compound; space group; functional; absolute hydrostatic piezoelectric constant dh [pC/N]
monoclinic Cd2HgSe3; Cc; ML-r2SCAN+rVV10 and r2SCAN; 0.30
monoclinic MoSc10Se20S; Cc; ML-r2SCAN+rVV10 and r2SCAN; 2.94
WMo3Se4S4; P3m1; ML-r2SCAN+rVV10 and r2SCAN; 0.13
cubic SbMnTe; P213; ML-DFT-r2SCAN; 0.04
hexagonal RbCaSiO3F; P-6m2; ML-DFT-r2SCAN; 0.10
orthorhombic PdGeSe; Pca21; ML-DFT-r2SCAN; 0.77
Zr11TiO24; P1; ML-r2SCAN+U and HSE06; 4.24
tetragonal In2Sr4O; I4mm; ML-r2SCAN+rVV10 and r2SCAN; 6.44
monoclinic Be4Tl10Si4O17; C2; ML-DFT-r2SCAN; 1.69
tetragonal In2RbPTe2; I-4m2; ML-r2SCAN+rVV10 and r2SCAN; 0.21
orthorhombic Y4S4Se3; Amm2; ML-DFT-r2SCAN; 0.41
rhombohedral TiFe2SrO6; R3; ML-DFT-r2SCAN; 6.32
HfTe2O8; P213; ML-DFT-r2SCAN; 0.00
monoclinic ordered VSi5.5Ge5.5O24; Cm; ML-r2SCAN+U and HSE06; 0.90
BeInON; Pmc21; ML-DFT-r2SCAN; 2.43
tetragonal SiGaI4; P-4; ML-r2SCAN+rVV10 and r2SCAN; 0.81
SrB4O7; Pmn21; ML-DFT-r2SCAN; 2.00
rhombohedral BiGaIn2Sb2O9; R3c; ML-DFT-r2SCAN; 8.05
cubic Sr2As7Br; P213; ML-DFT-r2SCAN; 0.00
tetragonal HfNa4S4; I-42m; ML-r2SCAN+rVV10 and r2SCAN; 0.09
monoclinic Bi5Mg6Ca4Sb5O30; P21; ML-DFT-r2SCAN; 1.79
BeIn2TeS3; P1; ML-r2SCAN+rVV10 and r2SCAN; 2.02
orthorhombic NbCu3Te2S2; Cmm2; ML-r2SCAN+rVV10 and r2SCAN; 1.69
Cu2SrSiTe4; I-42m; ML-r2SCAN+rVV10 and r2SCAN; 0.00